Properties predicted by machine learning for real and hypothetical materials (not simulated directly)

Cs2Ca2SnS6 (P1) | ML-r²SCAN+rVV10 and r²SCAN | highest e31,f under substrate clamping 0.191 C/m²
Ba₂I₉N₇PbSr₃ (P2₁2₁2₁, No. 19) | ML-r²SCAN | highest e31,f under substrate clamping 0.089 C/m²
Co₂Sb₂TaTh (Pmn2₁, No. 31) | ML-r²SCAN | highest e31,f under substrate clamping 0.96 C/m²
AsCu₂PS₇ (Cm, No. 8) | ML-r²SCAN and HSE06 | highest e31,f under substrate clamping 0.228 C/m²